Rough figures, taken from calculations and perturbed at random

approximate HSE06 run on m-ZrO2, Ta-La pair (Ta_{Zr}–La_{Zr}) finished: complex binding energy (neutral pair from neutral constituents, > 0 is attractive) = 4.17 eV
approximate HSE06 run on wurtzite AlN (P63mc, no. 186), vacancy-Hf pair (V_{N}–Hf_{Al}) finished: complex binding energy (Hf_{Al}^{0} + V_{N}^{2-} ⇌ (Hf_{Al}–V_{N})^{2-}, > 0 is attractive) = 4.11 eV
approximate HSE06 run on monoclinic HfO2, S-N pair (S_{O}–N_{O}) (remark: a level of N_O–S_O may be missing) finished: complex binding energy (N_{O}^{1-} + S_{O}^{0} ⇌ (N_{O}–S_{O})^{1-}, > 0 is attractive) = 0.53 eV
approximate HSE06 run on alpha-GaN, S-Mn pair (S_{N}–Mn_{Ga}) finished: complex binding energy (neutral pair from neutral constituents, > 0 is attractive) = 2.5 eV
approximate HSE06 run on h-BN, Si-N pair (Si_{B}–N_{B}) (remark: the host may rearrange around N_B–Si_B(-1)) finished: complex binding energy (N_{B}^{0} + Si_{B}^{1-} ⇌ (N_{B}–Si_{B})^{1-}, > 0 is attractive) = 1.46 eV
approximate HSE06 run on alpha-Al2O3 (R-3c, no. 167), Mg-C pair (Mg_{Al}–C_{O}) (remark: the host may rearrange around C_O–Mg_Al(+3); C_O(+4) may not be converged) finished: complex binding energy (C_{O}^{4+} + Mg_{Al}^{1-} ⇌ (C_{O}–Mg_{Al})^{3+}, > 0 is attractive) = 2.17 eV
approximate HSE06 run on HfSiO4 (I41/amd), N on O's site next to Y on Hf's site finished: complex binding energy (EF at midgap, > 0 is attractive) = -0.55 eV
approximate HSE06 run on 2H-WS2 (P63/mmc, no. 194), Mo-Cl pair (Mo_{W}–Cl_{S}) finished: complex binding energy (neutral pair from neutral constituents, > 0 is attractive) = 0.46 eV
approximate HSE06 run on HfZrO4 (Pc), Ta on Hf's site next to Y on Zr's site, an ordered alloy (remark: the host may rearrange around Y_Zr(+1)) finished: complex binding energy (Fermi level at the host's own trapped hole's level, > 0 is attractive) = -0.07 eV
approximate HSE06 run on β-Ga2O3 (C2/m), Mg on Ga's site next to a vacancy of Ga (remark: Mg_Ga–v_Ga(-4) may not be converged; Mg_Ga–v_Ga can rearrange into a lower defect; v_Ga can rearrange into a lower defect) finished: complex binding energy (Mg_{Ga}^{1-} + V_{Ga}^{3-} ⇌ (Mg_{Ga}–V_{Ga})^{4-}, > 0 is attractive) = -1 eV
approximate HSE06 run on alpha-SnO, In-F pair (In_{Sn}–F_{O}) finished: complex binding energy (EF at midgap, > 0 is attractive) = 0.7 eV
approximate HSE06 run on Si2N2O (Cmc21), Al on Si's site next to Al on Si's site finished: complex binding energy (Al_{Si}^{0} + Al_{Si}^{1+} ⇌ (Al_{Si}–Al_{Si})^{1+}, > 0 is attractive) = 0.14 eV
approximate HSE06 run on molybdenite (MoS2) (P63/mmc, no. 194), W-N pair (W_{Mo}–N_{S}) finished: complex binding energy (N_{S}^{0} + W_{Mo}^{0} ⇌ (N_{S}–W_{Mo})^{0}, > 0 is attractive) = -0.1 eV
approximate HSE06 run on Si-I, Fe-Ga pair (Fe_{i}–Ga_{Si}) finished: complex binding energy (EF at midgap, > 0 is attractive) = 0.5 eV
approximate HSE06 run on Ga1 In1 O4 Zn1 (P2/m, no. 10), Sn-Sn pair (Sn_{In}–Sn_{Ga}), alloy in an ordered configuration finished: complex binding energy (neutral pair from neutral constituents, > 0 is attractive) = -0.47 eV
approximate HSE06 run on 4H-SiC (P63mc), Mg on Si's site next to interstitial F finished: complex binding energy (Mg_{Si}^{2-} + F_{i}^{1+} ⇌ (Mg_{Si}–F_{i})^{1-}, > 0 is attractive) = 2.19 eV
approximate HSE06 run on alpha-quartz GeO2, H-P pair (H_{i}–P_{Ge}) (remark: the host may rearrange around P_Ge–H_i(0)) finished: complex binding energy (neutral pair from neutral constituents, > 0 is attractive) = 1.71 eV
approximate HSE06 run on cubic Y2O3 (Ia-3, no. 206), Si-F pair (Si_{Y}–F_{O}) finished: complex binding energy (neutral pair from neutral constituents, > 0 is attractive) = 1.63 eV
approximate HSE06 run on B4 ZnO, N-In pair (N_{O}–In_{Zn}) finished: complex binding energy (neutral pair from neutral constituents, > 0 is attractive) = 2.28 eV
approximate HSE06 run on beta-Si3N4, vacancy-Ti pair (V_{N}–Ti_{Si}) finished: complex binding energy (neutral pair from neutral constituents, > 0 is attractive) = 1.68 eV
approximate HSE06 run on zinc-blende Si0.5Ge0.5, F-B pair (F_{i}–B_{Ge}), alloy in an ordered configuration (remark: B_Ge–F_i(0) can rearrange into a lower defect; B_Ge–F_i can rearrange into a lower defect; F_i can rearrange into a lower defect) finished: complex binding energy (EF at midgap, > 0 is attractive) = 0.33 eV
approximate HSE06 run on alpha-quartz SiO2 (P3221), P on Si's site next to interstitial F (remark: P_Si–F_i(0) is lower with its parts further apart; F_i can rearrange into a lower defect) finished: complex binding energy (neutral pair from neutral constituents, > 0 is attractive) = 5.13 eV
approximate HSE06 run on hexagonal La2O3, Zr-Y pair (Zr_{La}–Y_{La}) (remark: a level of Y_La(-1) may be missing) finished: complex binding energy (EF at the CBM, > 0 is attractive) = 0.19 eV
approximate HSE06 run on α-BeO, H-B pair (H_{i}–B_{Be}) finished: complex binding energy (B_{Be}^{1+} + H_{i}^{1-} ⇌ (B_{Be}–H_{i})^{0}, > 0 is attractive) = 1.32 eV